Machine-learning estimates for possibly hypothetical materials

R-3m KErS2 (10-14)/Ia-3 La2O3 (110) stack by ML-r²SCAN+rVV10 (remark: this method failed a lab check) => work of separation 1.1 J/m²
Pm-3m MgAu (111)/Pnma SnSe (100) stack by ML-r²SCAN+rVV10 (remark: this method failed a lab check) => work of separation 0.9 J/m²